| Compound | Space group | Method | Effective mass of the hole polaron [m0] |
|---|---|---|---|
| Cu2CoGeTe4 | I-42m, #121 | ML-r²SCAN+rVV10 and r²SCAN | 0.42 |
| HgUO4 | Cmmm | ML-r2SCAN | 4.5 |
| BaThS4 | P2_1, #4 | ML-r²SCAN+rVV10 and r²SCAN | 1.90 |
| YPSe4 | I4_1/acd, #142 | ML-r2SCAN | 1.46 |
| BaZnSe2 | Pmn2_1, #31 | ML-r2SCAN | 1.10 |
| SrAgAsRu2PtO9 | C2/c, #15 | ML-r2SCAN | 4.1 |
| ErCuNa2O8 | P-1 | ML-r2SCAN | 9.6 |
| RaNd2In2O7 | P42/mnm | ML-r2SCAN | 3.8 |
| RbZnBP2O8 | P-1, #2 | ML-r2SCAN | 18.0 |
| CeYTl2P4S12 | C2/m, #12 | ML-r2SCAN | 9.6 |
| P2TeS6 | R3m, #160 | ML-r²SCAN+rVV10 and r²SCAN | 2.73 |
| Ga2Sn2S7 | Fd-3m, #227 | ML-r2SCAN | 1.86 |
| ordered MgTe0.5Se0.5 | P321, #150 | ML-r²SCAN+rVV10 and r²SCAN | 1.25 |
| LiLaMgSe3 | C2/c, #15 | ML-r2SCAN | 1.21 |
| ZnGa2SeS3 | P1, #1 | ML-r2SCAN | 0.87 |
| ordered Zn0.5Cd0.5GaAsSe | P2_1/m, #11 | ML-r2SCAN | 0.39 |
| LaMg2TaN4 | Pmn2_1, #31 | ML-r2SCAN | 3.50 |
| BeZnSi2As4 | I-4, #82 | ML-r2SCAN | 0.335 |
| AgAlGeTe4 | I-4, #82 | ML-r²SCAN+rVV10 and r²SCAN | 0.42 |
| Na3Be3Fe2As11 | C2, #5 | ML-r2SCAN | 1.63 |
| Be2SiON2 | C2/m, #12 | ML-r2SCAN | 2.23 |
| Dy2ZnO4 | Pnma | ML-r2SCAN | 6.3 |
| CoOI2 | C2 | ML-r²SCAN+rVV10 and r²SCAN | 1.04 |
| ZrGa2SnN4 | P-1 | ML-r2SCAN | 1.23 |
| Pr2ThS5 | Pnma, #62 | ML-r²SCAN+rVV10 and r²SCAN | 0.94 |
| YMgAlSe4 | Imma, #74 | ML-r²SCAN+rVV10 and r²SCAN | 1.21 |
| Te3SO8 | P-1, #2 | ML-r²SCAN+rVV10 and r²SCAN | 7.0 |
| ThGa2Au2N6 | P3_1, #144 | ML-r2SCAN | 2.01 |
| Cs5Bi3 | I4/m | ML-r²SCAN+rVV10 and r²SCAN | 2.95 |
| CaSr5S6 | C2/m | ML-r²SCAN+rVV10 and r²SCAN | 1.45 |
| La4O4Se2S | Amm2 | ML-r2SCAN | 1.99 |
| Sr2AgSb | Fm-3m, #225 | ML-r²SCAN+rVV10 and r²SCAN | 0.122 |